The numbers that follow are not calculations or measurements: all are machine-learned estimates of what the specified method would give. Some random noise has been added.

We consider Zn(0001) deposited over Cl at 3.8 atoms per nm² on corundum-type Al2O3(0001) (remark: this method failed a lab check: a work of adhesion's change between two substrates), for which the surrogate r2SCAN+rVV10 relaxed work of adhesion is 0.5 J/m².
Note that the surrogate r2SCAN+rVV10 separation energy per unit area (after relaxation, impurity kept on the side that minimizes the energy) for Pd(001) on RuO2(100) (rutile structure) with 8.4 Mn atoms per square nanometre where the two meet (remark: this method has passed no lab check, and failed one on pairs that react) is 2.83 J/m2.
Result for a dopant-vacancy complex of composition Be2V in silicon with the Al interstitial attached, surrogate HSE06 level, interstitial detachment energy (cost of moving the added interstitial far from the cluster, all species neutral): about 4.07 eV.
Surrogate r2SCAN impurity-modified work of separation for a layer of Cu(001) on a substrate of N-ended TaN(0001) (tungsten carbide structure) with F at an areal density of 2.9 nm^-2 sandwiched between them (remark: not checked against measurements): about 1.6 J/m².
Applied to a single Zr interstitial at the boundary between Si(001) and a film of Ag3Sn (remark: an idealized interface), surrogate r2SCAN gives the bulk-to-interface transfer energy (dopant energy at the best interface site minus that in the semiconductor) as -1.6 eV.
The surrogate r2SCAN value of the dopant segregation energy for Te on the Si sublattice at the buried interface of amorphous Nb2O5-covered Si(001) (remark: an idealized interface; a learned potential made the glass) is -0.8 eV.
Here the neutral-pair binding energy for a defect pair in SiGe, ordered as zinc blende (the real alloy is random) with Pd substituting for Ge next to a single vanadium interstitial is given by surrogate HSE06 as about 1.86 eV.
For the N interstitial in the interfacial region of Hf5Si3/SiGe(110) (remark: an idealized interface), the segregation energy (minimum dopant energy over interface sites minus its energy within the semiconductor) at the surrogate r2SCAN level of theory is -2.12 eV.
The value we adopt for the surrogate r2SCAN relaxed work of adhesion of Ag(001)/CdF2(111) (fluorite structure) with Cl impurities at 9.0e14 cm⁻² between film and substrate (remark: not checked against measurements) is 0.2 J/m2.
If you need the pair binding energy (neutral charge states, negative if unbound) for one vanadium atom in place of a host Ge atom directly beside a single Cu atom replacing Si in SiGe, ordered as zinc blende (the real alloy is random), surrogate HSE06 gives 1.6 eV.
At the surrogate r2SCAN level, the interfacial dopant segregation energy for an extra Zr atom between lattice sites at the plane of contact between Nb and Si(110) (remark: an idealized interface) is -2.6 eV.
The surrogate HSE06 pair stabilization energy (energy saved by combining two neutral defects into a neutral complex) for the Ta_i defect with one C atom in place of a host As atom as its nearest neighbour in zinc-blende BAs is 2.1 eV.
